A fitted model's guesses for known or invented materials (not first-principles results)

With ML-r2SCAN+rVV10, we obtain for Na1 Rb1 S2 Zn1 (#15) a mean electron effective mass of 0.29 electron masses.
Calculations on Ga1 K3 P2 (#164) with ML-r2SCAN+rVV10 yield a mean electron effective mass of 0.35 electron masses.
With ML-r2SCAN, without spin-orbit coupling, over all directions, we obtain for C2H2BrN3 (#61) a mean electron effective mass of 5.0 electron masses.
With ML-r2SCAN+rVV10, we obtain for Ba1 Li1 Sb1 (#194) a mean electron effective mass of 0.43 electron masses.